Properties predicted by machine learning for real and hypothetical materials (not calculations):

Ca8GaBiSe6O6 in P-1 was studied in ML-r2SCAN, where its mass density equals 4.40 g/cc.